Surrogate-model predictions

diamond cubic Si in Fd-3m, O on Si's site next to P on Si's site; surrogate HSE06 (remark: shallow levels aren't counted); charge-state transition level (+1/0) referenced to the VBM: 0.73 eV
InGaZnO<sub>4</sub> (IGZO) in #10, Sn–vacancy defect pair (SnZn–VGa), an ordered alloy; ML-predicted HSE06 (remark: shallow levels aren't counted); charge-state transition level (+2/0) referenced to the VBM: 0.99 eV
β-gallium(III) oxide in #12, Ag–Mg defect pair (AgGa–MgGa); estimated HSE06 (remark: shallow levels aren't counted); charge-state transition level (0/-1) referenced to the VBM: 1.12 eV
β-silicon carbide, As–Na defect pair (As<sub>Si</sub>–Na<sub>i</sub>); ML-estimated HSE06 (remark: shallow levels aren't counted); charge-state transition level (+2/0) referenced to the VBM: 2.1 eV
rutile germania, P–Ta defect pair (PGe–TaGe); ML-HSE06 (remark: shallow levels aren't counted); charge-state transition level (+2/0) referenced to the VBM: 3.04 eV
monoclinic ZrO2 in P21/c, N on O's site next to W on Zr's site; ML-HSE06 (remark: shallow levels aren't counted); charge-state transition level (+4/+1) referenced to the VBM: 1.24 eV
alpha-aluminum oxide, Cl–N defect pair (Cl<sub>O</sub>–N<sub>i</sub>); ML-predicted HSE06 (remark: shallow levels aren't counted); charge-state transition level (+1/0) referenced to the VBM: 3.01 eV
monoclinic hafnia in #14, Li–Lu defect pair (LiHf–LuHf); estimated HSE06 (remark: shallow levels aren't counted); charge-state transition level (0/-1) referenced to the VBM: 1.06 eV
2H-tungsten disulphide, Ag–Zn defect pair (AgW–ZnW); ML-predicted HSE06 (remark: shallow levels aren't counted); charge-state transition level (-2/-3) referenced to the VBM: 1.18 eV
tetragonal SrTiO3 in I4/mcm, C on Ti's site next to O on Sr's site; surrogate HSE06 (remark: shallow levels aren't counted); charge-state transition level (+2/+1) referenced to the VBM: 1.58 eV
ordered Hf<sub>0.5</sub>Zr<sub>0.5</sub>O<sub>2</sub> in #7, Fe–C defect pair (Fe<sub>Zr</sub>–C<sub>i</sub>), an ordered alloy; ML-HSE06 (remark: shallow levels aren't counted); charge-state transition level (+2/-1) referenced to the VBM: 3.53 eV